Machine-learning estimates, not calculations

When Im-3m W(110) on Fd-3m LiZn(111) is calculated with ML-predicted r2SCAN+rVV10, the W_sep is 2.95 J/m^2.

When a P6_3/mmc Zn(0001)/R-3m RbHoS2(10-14) junction is calculated with ML-predicted r2SCAN+rVV10 (remark: this method failed a lab check: work of separation), the W_sep is 0.67 J/m^2.

We ran ML-predicted r2SCAN+rVV10 on a F-43m ErAuSn(110)/Fm-3m Mg2Si(110) junction and found that its W_sep is 2.24 J/m^2.

When an I4/mcm Ni2B(110)/Cmcm AgCuS(100) junction is calculated with ML-predicted r2SCAN+rVV10 (remark: this method failed a lab check: work of separation), the W_sep is 2.53 J/m^2.

When a C2/m Pt3Si(11-1)/I4/m Ti5Te4(100) junction is calculated with ML-predicted r2SCAN+rVV10, the W_sep is 1.84 J/m^2.

We ran ML-predicted r2SCAN+rVV10 on C2/m Sr2Ru3O10(10-1) on Pm-3m NdCd(100) and found that its W_sep is 5.97 J/m^2.

We ran ML-predicted r2SCAN+rVV10 on a P-3m1 AgScSe2(10-10)/Fm-3m CaF2(111) junction and found that its W_sep is 0.7 J/m^2.

When P4/mmm MnIr(112) on Pnma YF3(010) is calculated with ML-predicted r2SCAN+rVV10 (remark: this method failed a lab check: work of separation), the W_sep is 0.6 J/m^2.